# Values estimated by a neural network for possibly hypothetical materials

We ran ML-r2SCAN+rVV10 on SrLaSe3 [C2/m] and found that its estimated minimum direct band gap is 1.66 eV.
When CaNiRh2O5 [#11] is calculated with ML-r²SCAN, the estimated minimum direct band gap is 1.19 eV.
We ran ML-HSE06 on Rb13Sc17O32 [#82] and found that its estimated minimum direct band gap is 4.70 eV.
When Li7ZnF12 [#2] is calculated with ML-r²SCAN, the estimated minimum direct band gap is 0.87 eV.
When Y2PtO5 [#156] is calculated with ML-r²SCAN, the estimated minimum direct band gap is 2.10 eV.
When Ca3GaN3 [#176] is calculated with ML-HSE06, the estimated minimum direct band gap is 2.04 eV.
When Rb4MgH6 [#167] is calculated with ML-r2SCAN+rVV10, the estimated minimum direct band gap is 3.55 eV.
When RbAgV2Te2O12 [Cm] is calculated with ML-r2SCAN+U, the estimated minimum direct band gap is 1.56 eV.
When SrLa2SnO6 [#99] is calculated with ML-r²SCAN, the estimated minimum direct band gap is 3.74 eV.
When Cu2ScVO4 [P-3m1] is calculated with ML-HSE06, the estimated minimum direct band gap is 2.17 eV.
When Ba5CuSnSb3 [#10] is calculated with ML-HSE06, the estimated minimum direct band gap is 0.85 eV.
When MgAt2 [Fm-3m] is calculated with ML-r2SCAN+rVV10, the estimated minimum direct band gap is 2.56 eV.
When NaPaN2 [R-3m] is calculated with ML-HSE06, the estimated minimum direct band gap is 3.60 eV.
When YAlTeO6 [Pna21] is calculated with ML-HSE06, the estimated minimum direct band gap is 5.21 eV.
We ran ML-r²SCAN on Sr2BiF8 [#44] and found that its estimated minimum direct band gap is 0.94 eV.
When Sr14Y4As6SeO34 [P1] is calculated with ML-HSE06, the estimated minimum direct band gap is 3.97 eV.
We ran ML-HSE06 on ZnAc2PtO5 [#127] and found that its estimated minimum direct band gap is 3.37 eV.
When stannite-type Cu2CdGeTe4 is calculated with ML-HSE06+D3, the estimated minimum direct band gap is 0.80 eV.
When BaP2TeO8 [#155] is calculated with ML-r²SCAN, the estimated minimum direct band gap is 3.68 eV.
When K3LaAs2S8 [#14] is calculated with ML-HSE06, the estimated minimum direct band gap is 2.93 eV.
When PbSnO2F4 [#2] is calculated with ML-HSE06, the estimated minimum direct band gap is 2.87 eV.
When K3Sb4As3S6O33 [#2] is calculated with ML-r²SCAN, the estimated minimum direct band gap is 4.67 eV.
We ran ML-r2SCAN+U on KCeZn2Cr2O12 [P-1] and found that its estimated minimum direct band gap is 1.56 eV.
We ran ML-r2SCAN+rVV10 on P4H4BrCu3N6 [#2] and found that its estimated minimum direct band gap is 2.67 eV.